# Output of a DFT surrogate for known or invented materials (not first-principles results)

At the ML-r2SCAN level, the (010) CaTa<sub>2</sub>O<sub>6</sub> surface [Pmc2<sub>1</sub>] shows an E<sub>surf</sub> of 1.12 J m⁻².
According to an ML model of a dielectric-dependent hybrid with spin–orbit coupling, a Na<sub>0.5</sub>Ag<sub>0.5</sub>SbO<sub>3</sub>/NaTaO<sub>3</sub> heterostructure on a (001) Ca<sub>0.5</sub>Pb<sub>0.5</sub>Zr<sub>0.5</sub>Ge<sub>0.5</sub>O<sub>3</sub> substrate (remark: this method failed a lab check) has a valence band lineup (Na<sub>0.5</sub>Ag<sub>0.5</sub>SbO<sub>3</sub> measured from NaTaO<sub>3</sub>) of 0.79 eV.
According to ML-HSE06, on the structure from r2SCAN, CdInFeS<sub>4</sub> [I-4] has a high-frequency relative permittivity of 5.74.
According to ML-r2SCAN with HSE06's shift, amorphous Hf38Te24Nb23Mo15 oxide (remark: a learned potential made the glass; this method failed a lab check) has an estimated optical band gap (Tauc) of 3.91 eV.
According to ML-r2SCAN+rVV10, the Si-terminated V<sub>3</sub>Si(111)–Cr(110) interface (remark: this method failed a lab check) has an interfacial cleavage energy of 3.96 J m⁻².
According to ML-PBEsol, Ta<sub>4</sub>Nb<sub>2</sub>Sn<sub>3</sub>W<sub>3</sub> [Pmm2] has a bulk modulus B<sub>0</sub> of 208 GPa.
At the ML-r2SCAN level, LiHSeO<sub>4</sub> [P2<sub>1</sub>/c] shows a static relative permittivity of 5.13.
At the ML-r2SCAN+U level, Sr<sub>2</sub>BiNiO<sub>6</sub> [I4/m] (at a temperature of 300 K) shows an isotopically pure lattice thermal conductivity of 2.25 W/m-K.